Calculated results with some random noise added

| Compound | Symmetry | System | Functional | Result |
|---|---|---|---|---|
| HfZrO4 | Pc | C on O's site next to F on O's site, an ordered alloy | approximate HSE06 hybrid DFT | (+/-) transition level above the valence band 2.18 eV |
| hexagonal gallium nitride | - | fluorine-vacancy pair (F_{N}–V_{Ga}) | approximate HSE06 hybrid DFT | (+/0) donor level above the valence band 0.52 eV |